Surrogate-model predictions

According to surrogate HSE06, a P atom occupying a Si lattice site paired with a Ni atom occupying a Si lattice site (P_Si–Ni_Si) in 3C-silicon carbide has a complex binding energy (Ni_Si^{2-} + P_Si^{+} ⇌ (Ni_Si–P_Si)^{-}, positive if bound) of 0.88 eV.